At the ML-r²SCAN+U level, Mn3Al2O8 (C2/m) shows a hole mass of 3.9 m_e.
According to ML-r²SCAN+rVV10, C₁₂H₁₀Br₂O₄SZn (No. 15) has a hole mass of 6.1 m_e.
At the ML-r²SCAN+U level, NiAlCrO₄ (No. 76) shows a hole mass of 8.9 m_e.
At the ML-r²SCAN+rVV10 level, Ni3WO2Cl6 (Cmmm) shows a hole mass of 4.7 m_e.